Output of a DFT surrogate for known or invented materials (not first-principles results):

[ML-r2SCAN+U] tetragonal CoIn(BO3)2 (I-4, #82), absolute temperature 300 K: phonon thermal conductivity parallel to c = 15.1 W/(m·K)
[ML-r2SCAN] Pa(SO4)2I (Pmma): energy difference between the first and second conduction bands = 0.00 eV
[ML-r2SCAN] triclinic Cu2Mg(VO4)2 (P1, #1), absolute temperature 300 K: phonon thermal diffusivity D_ph = 1.16 mm²/s
[ML-r2SCAN+U] tetragonal CaCoF4 (I4/mcm, #140), absolute temperature 300 K: median group speed of heat-conducting phonon modes = 2.85 km/s
[ML-r2SCAN] monoclinic Y12LuGaTe4O3(001) slab (Cm, #8): directionally averaged tensile surface stress = 0.50 N/m
[ML-r2SCAN] tetragonal K2In3 (I4/mmm, #139) (remark: probably metallic, and in good metals electrons carry most of the heat): κ_L,min = 0.339 W/(m·K)
[ML-r2SCAN+U] Fe2Se2CrO12 (P-1): maximum on-site magnetic moment = 3.9 Bohr magnetons
[ML-r2SCAN] Tl2TeO6 (P2/c), neutral O vacancy, O-rich: change in total magnetic moment = -0.01 Bohr magnetons
[ML-HSE06] CsY2PTe2 (P-3m1): predicted band gap in the presence of spin-orbit coupling = 0.68 eV
[ML-r2SCAN+U] tetragonal Rb3Ni2F7 (I4/mmm, #139), absolute temperature 300 K: mode-heat-capacity-weighted average anharmonic linewidth as a percentage of frequency = 3.32
[ML-r2SCAN+U shifted to the HSE06 gap] monoclinic CaGe2O6 (C2/m, #12): Δn at 589 nm = 0.106
[ML-r2SCAN] orthorhombic KNaHfO3 (Cmcm, #63): energy difference between the first and second conduction bands = 1.39 eV